Estimates from a network trained on simulations for possibly hypothetical materials.

[ML-r2SCAN meta-GGA] SbSeW (Pnma): single-crystal elastic constant C66 = 79 GPa
[ML-r2SCAN meta-GGA] B₂Ca₃N₄ (C2/c): single-crystal elastic constant C66 = 44 GPa
[ML-r2SCAN meta-GGA] CaGaInLa (P4mm): single-crystal elastic constant C66 = 41 GPa
[ML-r2SCAN meta-GGA] Mg2Cu2Al3 (C2/m): single-crystal elastic constant C66 = 53 GPa
[ML-r2SCAN meta-GGA] Tb6Si2Se11S2 (Pnma): single-crystal elastic constant C66 = 32 GPa
[ML-r2SCAN+U+rVV10] BBr₂C₅MnO₅ (Fdd2): single-crystal elastic constant C66 = 4 GPa
[ML-r2SCAN meta-GGA] CaCoLa₂Mg (P4/mmm): single-crystal elastic constant C66 = 19 GPa
[ML-r2SCAN meta-GGA] CoPtS (Pca2₁): single-crystal elastic constant C66 = 61 GPa